Output of a DFT surrogate for possibly hypothetical materials (not calculations):

Within ML-r2SCAN with HSE06 band edges, the YGa/Ge(001) contact (remark: this method failed a lab check) is found to have an n-SBH of 0.35 eV.
melt-quenched amorphous Hf0.83Mg0.1Al0.07O1.865 was studied in ML-r2SCAN+rVV10 (remark: a learned potential made the glass), where its Young's modulus equals 151 GPa.
Within ML-r²SCAN, melt-quenched amorphous CaSiAlOxNy (Ca:Si:Al = 43:42:15, O:N = 81:19) (remark: a learned potential made the glass) is found to have an ε_s of 9.8.
The (110) surface of Pt3In8Ga (Pm-3m) was studied in ML-GGA-PBEsol, where its surface energy per unit area equals 0.90 J m-2.
tetragonal La2Rh4GaSb3(111) (P-4m2) was studied in ML-GGA-PBEsol, where its surface energy per unit area equals 1.21 J m-2.
Within ML-SCAN, orthorhombic KRbNi2O4 (C2221) is found to have a ΔE_f of -1.28 eV atom⁻¹.
InGe16Si6O44(PO4) (C2) was studied in ML-r²SCAN, where its bulk modulus K equals 37.4 GPa.
Tl(0001) on Mo2C(111) (ζ-Fe2N structure) was studied in ML-r2SCAN+rVV10 (remark: this method failed a lab check), where its reversible work per unit area to separate the interface into two free surfaces equals 1.94 J m-2.
Within ML-r²SCAN, tetragonal GaSiO3 (P43212) is found to have an electronic contribution to the dielectric constant of 2.98.
Sb in Ta at 550 K was studied in ML-r²SCAN, where its free energy of grain boundary segregation equals -0.73 eV.
tetragonal Co9Ge4In2 (I-42m) was studied in ML-r2SCAN, quasi-harmonic to first order, where its r2SCAN-calculated average linear thermal expansivity at room temperature equals 13.9 ×10⁻⁶ K⁻¹.
A N-on-O substitution in palmierite (K2Pb(SO4)2) was studied in ML-HSE06 (remark: further charges may be stable), where its donor level (1+/0) above E_v equals 1.70 eV.
Within ML-r2SCAN+rVV10, 2L-AgC2S2O6F6 (remark: this method failed a lab check) is found to have an energy per unit area required to separate the layers of 0.157 J m-2.
R-3m Sr2NI(10-14)/R-3m RbLaS2(0001) was studied in ML-r2SCAN+rVV10 (remark: this method failed a lab check), where its work per unit area to separate the interface into two free surfaces equals 0.22 J m-2.
Within ML-r2SCAN+rVV10, orthorhombic CaGa2SiSe4 (I222) is found to have an effective mass of holes of 0.39 m0.
Within ML-r2SCAN+rVV10, the bismuth–arsenic anti-site defect pair in trigonal BiAs (P-3m1) (charge: 0) is found to have a defect formation energy E_form of a closely spaced antisite pair of 0.46 eV.
Within ML-HSE06, monoclinic Rb3La2CeO6 (C2/m) is found to have a predicted band gap of 2.40 eV.
hexagonal Pt6Cu7(0001) (P63/mmc) was studied in ML-RPBE, where its E_ad of O using RPBE equals 1.37 eV.
trigonal IrPdBi2 (P-3m1) was studied in ML-r²SCAN, where its shear modulus equals 35.4 GPa.
Within ML-HSE06, orthorhombic Fe3Au2F15 (C2221) is found to have an electronic contribution to the dielectric constant of 2.75.
melt-quenched amorphous In0.68Sn0.22W0.1O1.76 was studied in ML-r²SCAN (remark: a learned potential made the glass), where its ε_s equals 16.5.
Within ML-HSE06, tetragonal Al2CS (I-42d) is found to have an electronic contribution to the dielectric constant of 5.98.
Within ML-RPBE, tetragonal Nb5Te4(110) (I4/m) is found to have an E_ad of O using RPBE of -0.29 eV.
monoclinic SrAl4O7 (C2/c) was studied in ML-DD-RSH-CAM, where its predicted band gap equals 7.98 eV.
Within ML-r2SCAN+rVV10 with HSE06 band edges, I-42d ZnGeP2(101) covered by Pbam Y4C5(100) (remark: this method failed a lab check) is found to have an n-SBH of 0.97 eV.
Within ML-r²SCAN, cubic TiMn2Al(100) (Fm-3m) is found to have a surface energy per unit area of 1.81 J m-2.
a Pd(001)/MgF2(110) stack was studied in ML-r2SCAN+rVV10 (remark: this method failed a lab check), where its reversible work per unit area to separate the interface into two free surfaces equals 0.64 J m-2.
Within ML-r²SCAN, monoclinic CuCa(CO3)2 (C2/m) is found to have a bulk modulus K of 79 GPa.
Within ML-r²SCAN, the silver–iron anti-site defect pair in cubic FeAg3 (Pm-3m) (charge: 0) is found to have a defect formation energy E_form of a closely spaced antisite pair of -0.15 eV.
triclinic Ge13Te3Se4S6 (P-1) was studied in ML-r²SCAN, where its electronic contribution to the dielectric constant equals 15.5.
Within ML-HSE06, monoclinic CaTi(NbO4)2(100) (C2/m) (from the bulk band edges) is found to have an ionization energy of 8.90 eV.
Within ML-r²SCAN, orthorhombic LaNi3CuZn (Amm2) is found to have a Drude plasma frequency of 3.36 eV.